orthorhombic Tl2U2Br7 (space group Cmmm, no. 65) / ML-r²SCAN+rVV10 / atomisation energy per atom: 3.80 eV per atom
trigonal SrCaThTe3 (space group P3m1, no. 156) / ML-DFT-r2SCAN / atomisation energy per atom: 4.43 eV per atom
tetragonal Ti5NbRh4 (space group P4/mmm, no. 123) / ML-DFT-r2SCAN / atomisation energy per atom: 5.80 eV per atom
MgZnSi2 (space group P4/mmm) / ML-DFT-r2SCAN / atomisation energy per atom: 2.93 eV per atom
RbUAsO6 (space group Imma) / ML-DFT-r2SCAN / atomisation energy per atom: 5.29 eV per atom
CsBa2La6Co3S15 (space group P4mm) / ML-DFT-r2SCAN / atomisation energy per atom: 5.17 eV per atom
orthorhombic Hf36RuSi17C18 (space group Cmmm, no. 65) / ML-DFT-r2SCAN / atomisation energy per atom: 7.14 eV per atom
trigonal CsAlSe2 (space group P-3m1, no. 164) / ML-r²SCAN+rVV10 / atomisation energy per atom: 3.74 eV per atom
orthorhombic Ca3GeCl2 (space group Immm, no. 71) / ML-r²SCAN+rVV10 / atomisation energy per atom: 4.00 eV per atom
Cs6VF12 (space group R-3) / ML-DFT-r2SCAN / atomisation energy per atom: 3.85 eV per atom
triclinic NaBiP4Se5 (space group P1, no. 1) / ML-r²SCAN+rVV10 / atomisation energy per atom: 3.17 eV per atom
tetragonal Mn2HgSnTe2S2 (space group P4/mmm, no. 123) / ML-r²SCAN+rVV10 / atomisation energy per atom: 3.23 eV per atom